Task: estimate the ML-r2SCAN+rVV10 result for BaS (100) covered by YPt3 (111) (remark: this method failed a lab check).
Answer: work of separation W_sep 1.2 J/m2

Q: What does ML-r2SCAN+rVV10 give for Hf (0001) covered by LuRh2 (111) (remark: this method failed a lab check)?
A: The work of separation W_sep is 5.0 J/m2.

Task: estimate the ML-r2SCAN+rVV10 result for triclinic HfZrO4 (101) [baddeleyite (-101)] covered by VN (100) (remark: this method failed a lab check).
Answer: work of separation W_sep 1.6 J/m2

Q: What does ML-r2SCAN+rVV10 give for LiGa (111) covered by Nb3Au (111) (remark: this method failed a lab check)?
A: The work of separation W_sep is 2.8 J/m2.